Surrogate-model predictions

According to ML-estimated r²SCAN+rVV10, P4/mmm FePt(100) on Pnma NaMgF3(001) (remark: this method failed a lab check: work of separation) has a work per unit area to separate the interface into two free surfaces of 0.74 J m⁻².

At the ML-estimated r²SCAN+rVV10 level, α-Ti3SiC2(0001) on cubic V3Sb(100) shows a work per unit area to separate the interface into two free surfaces of 4.1 J m⁻².

At the ML-estimated r²SCAN+rVV10 level, the B-terminated AlB2(0001)/CuPd(110) interface (remark: this method has passed no lab check, and failed one on pairs that react) shows a reversible work per unit area to separate the interface into two free surfaces of 3.29 J m⁻².

According to ML-estimated r²SCAN+rVV10, rhombohedral PdCoO2(0001) on A-type Nd2O3(0001) (remark: this method failed a lab check: work of separation) has a work per unit area to separate the interface into two free surfaces of 2.52 J m⁻².

According to ML-estimated r²SCAN+rVV10, perovskite GdScO3(001) on cubic BaSnO3(110) has a work per unit area to separate the interface into two free surfaces of 3.2 J m⁻².

According to ML-estimated r²SCAN+rVV10, Fm-3m Ir(110) on P21/c MoO2(10-1) has a work per unit area to separate the interface into two free surfaces of 2.91 J m⁻².

At the ML-estimated r²SCAN+rVV10 level, cubic MgAu(100) on β-K2SO4(001) (remark: this method failed a lab check: work of separation) shows a work per unit area to separate the interface into two free surfaces of 0.26 J m⁻².

At the ML-estimated r²SCAN+rVV10 level, Fddd TiGe2(010) on Fm-3m TiC(100) shows a work per unit area to separate the interface into two free surfaces of 1.69 J m⁻².

According to ML-estimated r²SCAN+rVV10, F-43m NiMnSb(111) on Pm-3m Ti3InN(100) has a work per unit area to separate the interface into two free surfaces of 3.09 J m⁻².

At the ML-estimated r²SCAN+rVV10 level, bcc Mo(100) on HfO2(010) (Pbca) (remark: this method failed a lab check: work of separation) shows a work per unit area to separate the interface into two free surfaces of 2.53 J m⁻².

According to ML-estimated r²SCAN+rVV10, Pm-3m ScAl3(100) on I-42m Ag2ZnSnS4(001) (remark: this method failed a lab check: work of separation) has a work per unit area to separate the interface into two free surfaces of 1.44 J m⁻².

According to ML-estimated r²SCAN+rVV10, α-AlAsO4(01-12) on cubic C(110) has a work per unit area to separate the interface into two free surfaces of 1.55 J m⁻².